Machine-learning estimates, not calculations

R-3m MoB2(10-14) on P6/mmm SrPd5(0001) | ML-estimated r2SCAN+rVV10 | work of separation: 3.66 J/m²
P-31m CdAs2O6(10-10) on Pnma BaCl2(100) | ML-estimated r2SCAN+rVV10 | work of separation: 0.47 J/m²